Surrogate-model predictions

Within ML-predicted HSE06 hybrid DFT, a defect pair of Fe in an interstitial position and an Al atom occupying a Si lattice site in beta-N4Si3 (remark: shallow levels aren't counted) is found to have a (0/−) thermodynamic transition level above the valence band edge of 3.83 eV.